Estimates, from a fitted model

ML-estimated band gap [eV]:
NaCe0.99Tl0.01S3 2.12
NaZn4(InO3)3 (#13) 2.91
Y0.4Tm0.6VO4 3.63
Co0.15Mn0.85O 3.39
Sc2CuO4 (#227) 1.98
Ir0.58Pt0.27Rh0.09Se2 0.71
Zn0.9Mg0.1GeAs2 (#122) 1.17
Hg3S4 1.80
Ag2GeTe2Se (#36) 0.55
CaSF 2.86
Ba3B0.01Ga2.99N5 (#2) 2.21
Na2CdSiO4 4.27
CuSBrNO 2.66
Na4Si0.4Sn0.6S4 3.03
Rb2CuI2Br2 1.53
Bi0.7Sb1.3Te4Pb 0.21
Ge0.2Sn0.8Pb2S4 1.60
Ba1.68Pb0.2Ta15O32 0.29
CuS2Cl6 2.31
RbCoSnS4 1.60
Ag2VCuTe4 0.55
MoO1.91Te0.09 1.08
La2SSe2 2.21
Na0.15Ag1.85CO3 2.76